Surrogate-model predictions for real and hypothetical materials (not calculations).

Compound	Space group	System	Functional	Remark	Result
(0001)-oriented As2Te2S surface	R-3m, rhombohedral	-	an ML model of the study of adsorption in HSE06 (starting from r2SCAN's structures)	-	hydrogen adsorption energy calculated with the HSE06 hybrid functional 1.1 eV
YTi7In2MoRh	P4mm, tetragonal	-	ML-r2SCAN	-	ωp 2.4 eV
β-Ga2O3/β-(AlxGa1−x)2O3 (x = 0.125) heterostructure (substrate: β-Al0.25In0.5Ga1.25O3(−201))	-	-	an ML model of a dielectric-dependent hybrid + spin-orbit coupling	this method failed a lab check	electron barrier from β-Ga2O3 into β-Al0.25Ga1.75O3 0.2 eV
MgCrF6	R-3	(11-20) surface, from the bulk band edges	ML-HSE06	-	ionisation energy 10.6 eV
K2V4O10(SeO3)	P1, triclinic	-	ML-HSE06	-	predicted band gap 3.6 eV
Na6MgI8	Fm-3m, cubic	-	ML-HSE06	-	predicted band gap 4.6 eV
Ga2P3N7	C2/c	(001) surface	ML-r2SCAN	-	ionisation energy 6.4 eV
CuSe2(001) on a Fe3Al(110) substrate	-	-	ML-r2SCAN+rVV10	this method failed a lab check	work of separation 2.7 J/m2
Sc2ZrPdIr2Ga3	Amm2, orthorhombic	-	ML-r2SCAN	-	ωp 3.6 eV
Ni2AlSi3	Pn-3m	(110) surface	ML-r2SCAN	-	specific surface energy 1.6 J/m2
AgFe(SO4)F	P-1, triclinic	-	ML-HSE06	-	predicted band gap 3.5 eV
(100)-oriented ZnAlGaGeN4 surface	I-4, tetragonal	-	ML-r2SCAN	-	ionisation energy 5.3 eV
KNpF6	R3	at 300 K	ML-r2SCAN	-	lattice contribution to thermal conductivity in the isotopically pure limit 0.8 W/m·K
SrMg2(PO4)2	R-3, rhombohedral	-	ML-r2SCAN+U	-	hole effective mass mh* 4 mₑ
Sb2Te3(0001) on a Pb3O4(100) substrate	-	-	ML-r2SCAN+rVV10 with HSE06 band edges	-	hole barrier from Sb2Te3 into Pb3O4 1.6 eV
Be3Al2N4	P63/mmc, hexagonal	F at the N position	an ML model of the study of a defect (r2SCAN, against HSE06's band edges)	further charges may be stable	formation energy of the defect with the Fermi level at mid-gap, under growth conditions that favour it 0.7 eV
HfO2(111) (baddeleyite structure) with a Pt3Sn(111) overlayer	-	-	ML-r2SCAN+rVV10 with HSE06 band edges	-	Schottky barrier height for electrons 2.3 eV
CsLi2CuSe2	I4/mmm, tetragonal	-	ML-r2SCAN+rVV10	-	me* 0.4 mₑ
SmCuS2	P21/c, monoclinic	-	ML-HSE06	-	ε∞ 7.6
a-SiO2/Rh3Co interface	-	-	ML-r2SCAN	a learned potential made the glass; this method failed a lab check	WF_eff 4.7 eV
Rb3Bi7O9Se3	P63, hexagonal	-	ML-r2SCAN	-	direction-averaged phonon thermal conductivity of the isotopically pure crystal at 300 K from the Boltzmann transport equation with r2SCAN 0.5 W/m·K
Th7Zr3O20	P-1, triclinic	-	ML-r2SCAN	-	formation energy -3.9 eV atom⁻¹
TiSn7O16	Immm, orthorhombic	Al at the Ti position	ML-HSE06	further charges may be stable	charge-state transition level (0/−1) referenced to the VBM 0.6 eV
BaRa2SnSe4	Cmcm, orthorhombic	-	ML-HSE06	-	ε∞ 5.7
(103)-oriented TbZr2Ru3 surface	P4/mmm, tetragonal	-	ML-r2SCAN	-	electron work function 4.0 eV
magnesium metaniobate	Pbcn, orthorhombic	antisite Nb on the Mg sublattice	ML-DD-RSH-CAM	further charges may be stable	charge-state transition level (0/−1) referenced to the VBM 5.2 eV
K/Ge(111)	-	-	ML-r2SCAN	-	specific interfacial energy 0.0 J/m2
Zr6Pt2O	Fm-3m, cubic	-	ML-r2SCAN	-	formation energy -1.2 eV atom⁻¹
Sn8Te2Se3S3	Cc, monoclinic	-	ML-r2SCAN and r2SCAN+rVV10	-	static dielectric constant ε0 57
monolayer GeSe on Mo(111)	-	-	ML-r2SCAN+rVV10 with HSE06 band edges	this method failed a lab check	Schottky barrier height for electrons 1.0 eV
(20-1)-oriented MgH2Cl2 surface	C2/m, monoclinic	-	ML-r2SCAN	-	ionisation energy 7.9 eV
gadolinium disilicate	P21/c, monoclinic	-	ML-HSE06	-	predicted band gap 6.7 eV